Machine-learning estimates, not calculations

When the Cl_C-F_C complex in 4H-SiC is calculated with surrogate HSE06, the binding energy when E_F lies at the conduction band's bottom is 1.69 eV.
When a complex of niobium substituting for hafnium and a Li_i interstitial in monoclinic HfO2 (P21/c) is calculated with ML-predicted HSE06, the binding energy evaluated at the conduction band's bottom is 0.12 eV.
When substitutional W on the Al site as a nearest neighbour of Ca at a site normally held by Al in sapphire (Al2O3) is calculated with surrogate HSE06, the defect-pair binding energy for Ca_Al(-1) + W_Al(-2) → Ca_Al–W_Al(-3) is -0.53 eV.
We ran surrogate HSE06 on the nearest-neighbour configuration of the Sc-on-Hf substitution and the Cu-on-Zr substitution in HfZrO4 (Pc) (an ordered alloy) (remark: shallow levels aren't counted) and found that its transition level above valence band (-1/-2) is 1.37 eV.
When substitutional Pt on the Si site paired with substitutional Au on the Si site at nearest-neighbour distance in c-Si is calculated with ML-HSE06 (remark: shallow levels aren't counted), the ε(+1/0) above the valence band maximum is 0.31 eV.
We ran surrogate HSE06 on As at a site normally held by Ge and one Li atom in place of a host Ge atom on neighbouring sites in argutite (GeO2) and found that its binding energy for all-neutral constituents is 3.73 eV.
We ran ML-estimated HSE06 on As substituting for Si next to a C atom at an interstitial site in α-quartz SiO2 (remark: shallow levels aren't counted) and found that its transition level below conduction band (0/-1) is 2.96 eV.
When the Si_C-C_i complex in diamond (C) is calculated with estimated HSE06, the binding energy in the neutral charge state is 1.21 eV.